Task: estimate the ML-r²SCAN result for the (100) surface of NaAlH4 (P21/c).
Answer: γ_surf 0.2 J/m²

Q: What does ML-r²SCAN give for the crystalline MoZr/a-HfO2 interface (remark: a learned potential made the glass)?
A: The W_sep (unrelaxed) is 3.5 J/m².

Task: estimate the ML-r2SCAN+rVV10 with HSE06 band edges result for Sb on Sn's site in SnPO3F (P21/c) (in the growth that favours it most) (remark: further charges may be stable).
Answer: formation energy for E_F in the middle of the band gap 1.0 eV

Task: estimate the ML-DD-RSH-CAM result for Cl on S's site in Al2S3 (I41/amd) (remark: further charges may be stable).
Answer: transition level ε(+/0) measured from the VBM 3.0 eV

Task: estimate the ML-r²SCAN result for tetragonal Be2TiV (#139).
Answer: formation energy -0.1 eV per atom

Q: What does ML-r2SCAN+rVV10 give for monoclinic Cl6LiOs (#12)?
A: The effective mass of electrons is 5 m₀.

Q: What does ML-r²SCAN give for Sc5Ge3Bi2Te6As2 (P4/nmm)?
A: The formation energy is -0.9 eV per atom.

Task: estimate the ML-DD-RSH-CAM result for substitutional tantalum on the silicon site (TaSi) in tetragonal Be2GeP4Si (#82) (remark: further charges may be stable).
Answer: transition level ε(+/0) measured from the VBM 0.6 eV

Task: estimate the ML-r²SCAN result for cubic AgCr2O8Rb3 (#227).
Answer: ε_∞ 3.4

Task: estimate the ML-r2SCAN+rVV10 result for amorphous Al46Hf29C25 oxide (remark: a learned potential made the glass).
Answer: Young's modulus of elasticity 123 GPa

Task: estimate the ML-r2SCAN with hybrid band edges result for amorphous Lu0.7Al0.3O1.5 on GaN (remark: a learned potential made the glass; this method failed a lab check).
Answer: electron tunneling barrier 1.7 eV

Task: estimate the ML-HSE06 result for a vacant germanium site (VGe) in monoclinic As3Be2Ge2P (#5) (remark: further charges may be stable).
Answer: transition level ε(+/0) measured from the VBM 0.1 eV

Task: estimate the ML-r²SCAN result for a neutral vacant hydrogen site (VH) in rhombohedral H2N6Th5 (#166) (H-rich chemical potentials).
Answer: formation energy 1.5 eV

Q: What does ML-HSE06 give for tetragonal Bi3K3Pt6Te2 (#82)?
A: The predicted energy gap is 0.0 eV.

Q: What does ML-HSE06 give for triclinic Ca3LaNO14Ta4 (#1)?
A: The predicted energy gap is 3.3 eV.

Q: What does ML-HSE06 give for amorphous Si0.68Ta0.32O1.652N0.338 (remark: a learned potential made the glass)?
A: The predicted electronic gap counting tail states is 3.7 eV.